Surrogate-model predictions (not simulated directly).

Cs5Ca2MgCl11 (space group I4/mmm)
functional: ML-r²SCAN+rVV10
Debye temperature θD: 210 K